Estimated by a model fitted to DFT

Within estimated r²SCAN+rVV10, Pm-3m TmIn3(110) on Pnma NiSi(111) is found to have an ideal work of separation of 2.71 J m⁻².
Within estimated r²SCAN+rVV10, CuAl(001) on dinickel boride (110) is found to have an ideal work of separation of 4.15 J m⁻².
P63/mmc AuSn(10-11) on F-43m NiMnSb(110) was studied in estimated r²SCAN+rVV10, where its ideal work of separation equals 1.74 J m⁻².
copper(111) on Ba5Ta4O15(0001) was studied in estimated r²SCAN+rVV10 (remark: this method failed a lab check: work of separation), where its ideal work of separation equals 0.47 J m⁻².
Within estimated r²SCAN+rVV10, the strontium(001)–ζ-Fe2N-structured divanadium carbide (111) interface (remark: this method has passed no lab check, and failed one on pairs that react) is found to have an ideal work of separation of 1.83 J m⁻².
P63/mmc Zr2InN(0001) on Pm-3m CuAu3(110) was studied in estimated r²SCAN+rVV10, where its ideal work of separation equals 3.76 J m⁻².
silicon carbide (110) (F-43m) on Cu3VS4(110) was studied in estimated r²SCAN+rVV10, where its ideal work of separation equals 1.38 J m⁻².
Within estimated r²SCAN+rVV10, the thallium(0001)–ζ-Fe2N-structured dimolybdenum carbide (101) interface (remark: this method has passed no lab check, and failed one on pairs that react) is found to have an ideal work of separation of 1.82 J m⁻².
Fm-3m ZrB12(100) on Pna21 MgSiN2(010) was studied in estimated r²SCAN+rVV10 (remark: this method failed a lab check: work of separation), where its ideal work of separation equals 3.42 J m⁻².
PtCoO2(0001) on niobium disilicide (0001) was studied in estimated r²SCAN+rVV10, where its ideal work of separation equals 6.35 J m⁻².
Within estimated r²SCAN+rVV10, tantalum diboride (10-12) on CuRhO2(01-12) (remark: this method failed a lab check: work of separation) is found to have an ideal work of separation of 3.33 J m⁻².
titanium carbide (100) on CdZnTe2(100) [zincblende (110)] was studied in estimated r²SCAN+rVV10 (remark: this method failed a lab check: work of separation), where its ideal work of separation equals 0.59 J m⁻².
gold(111) on La4Ti3O12(0001) was studied in estimated r²SCAN+rVV10 (remark: this method failed a lab check: work of separation), where its ideal work of separation equals 0.73 J m⁻².
the tungsten(110)–zircon-structured scandium phosphate (100) interface was studied in estimated r²SCAN+rVV10 (remark: this method failed a lab check: a work of adhesion's change between two substrates), where its ideal work of separation equals 1.01 J m⁻².
Within estimated r²SCAN+rVV10, β-W(100) on copper aluminum ditelluride (110) (remark: this method failed a lab check: work of separation) is found to have an ideal work of separation of 2.46 J m⁻².
Within estimated r²SCAN+rVV10, vanadium(110) on copper germanium telluride (010) is found to have an ideal work of separation of 2.46 J m⁻².
Ir(001) on WSi-ended W5Si3(110) (W5Si3 structure) was studied in estimated r²SCAN+rVV10 (remark: this method has passed no lab check, and failed one on pairs that react), where its ideal work of separation equals 5.81 J m⁻².
vanadium monoboride (010) on neodymium monoselenide (100) was studied in estimated r²SCAN+rVV10, where its ideal work of separation equals 2.76 J m⁻².
Within estimated r²SCAN+rVV10, Fm-3m LaN(100) on Pnma GeSe(001) is found to have an ideal work of separation of 1.2 J m⁻².
vanadium(110) on magnesium niobate (100) was studied in estimated r²SCAN+rVV10 (remark: this method failed a lab check: work of separation), where its ideal work of separation equals 2.75 J m⁻².
Pm-3m ScAl3(110) on Pbam Ca2SnO4(010) was studied in estimated r²SCAN+rVV10 (remark: this method failed a lab check: work of separation), where its ideal work of separation equals 3.05 J m⁻².
dihafnium sulfide (0001) on CoSn(0001) was studied in estimated r²SCAN+rVV10, where its ideal work of separation equals 4.54 J m⁻².
Imma BaAg2(112) on Pm-3m HoTl(110) was studied in estimated r²SCAN+rVV10, where its ideal work of separation equals 1.57 J m⁻².
Fm-3m Th(100) on P-6m2 WC(11-20) was studied in estimated r²SCAN+rVV10, where its ideal work of separation equals 3.79 J m⁻².